Estimated by a model fitted to DFT

Within ML-r2SCAN+rVV10, P6422 TaSi2(10-11) on Pnma GeSe(100) (remark: this method failed a lab check: work of separation) is found to have a W_sep of 1.1 J/m². Ta-terminated ditantalum nitride (10−11) (ε-Fe2N structure) covered by magnesium(0001) was studied in ML-r2SCAN+rVV10 (remark: this method has passed no lab check, and failed one on pairs that react), where its W_sep equals 2.8 J/m². LiTl(110) [Pm-3m] on top of AgLaOS(001) [P4/nmm] was studied in ML-r2SCAN+rVV10 (remark: this method failed a lab check: work of separation), where its W_sep equals 1.7 J/m². copper(I) iodide (111)B [F-43m] on top of barium fluoride (111) [Fm-3m] was studied in ML-r2SCAN+rVV10, where its W_sep equals 0.3 J/m². iron platinum (101) [P4/mmm] on top of zirconium pentatelluride (010) [Cmcm] was studied in ML-r2SCAN+rVV10, where its W_sep equals 0.9 J/m². Within ML-r2SCAN+rVV10, manganese arsenide (10-10) [P6_3/mmc] on top of nickel germanide (001) [Pnma] is found to have a W_sep of 1.6 J/m². Within ML-r2SCAN+rVV10, Y3Ge4(001) [Cmcm] on top of silicon(110) [Fd-3m] (remark: this method failed a lab check: work of separation) is found to have a W_sep of 1.9 J/m². technetium(10-11) [P6_3/mmc] on top of barium nickelate (11-20) [P6_3/mmc] was studied in ML-r2SCAN+rVV10 (remark: this method failed a lab check: work of separation), where its W_sep equals 2.3 J/m². F-43m AlP(111)A on P-3m1 Pr2O3(0001) was studied in ML-r2SCAN+rVV10, where its W_sep equals 1.9 J/m². trititanium aluminide (0001) [P6_3/mmc] on top of Bi4Se3(0001) [R-3m] was studied in ML-r2SCAN+rVV10, where its W_sep equals 2.6 J/m². Within ML-r2SCAN+rVV10, germanium(110) [Fd-3m] on top of BaPdS2(010) [Cmcm] is found to have a W_sep of 0.7 J/m². Within ML-r2SCAN+rVV10, beryllium(10-11) [P6_3/mmc] on top of niobium(111) [Im-3m] is found to have a W_sep of 4 J/m². Hf3Te2(001) [I4/mmm] on top of lithium orthotantalate (001) [C2/c] was studied in ML-r2SCAN+rVV10 (remark: this method failed a lab check: work of separation), where its W_sep equals 0.3 J/m². SrMg(100) [Pm-3m] on top of Ti2GaN(0001) [P6_3/mmc] was studied in ML-r2SCAN+rVV10, where its W_sep equals 2.4 J/m². vanadium(110) [Im-3m] on top of Zr5Te6(11-20) [P-3m1] was studied in ML-r2SCAN+rVV10, where its W_sep equals 2.8 J/m². lanthanum copper oxysulfide (101) [P4/nmm] on top of CaIn2P2(10-12) [P6_3/mmc] was studied in ML-r2SCAN+rVV10, where its W_sep equals 1.5 J/m².